ML-G0W0 with spin-orbit coupling predicts that BeAu2SiS4 (space group I222) has an estimated VBM–CBM gap of 2.4 eV. ML-r2SCAN with HSE06's shift gives amorphous Hf73Ta21Si6 oxide (remark: a learned potential made the glass; this method failed a lab check) an estimated optical band gap Eg from the Tauc plot of 5.0 eV.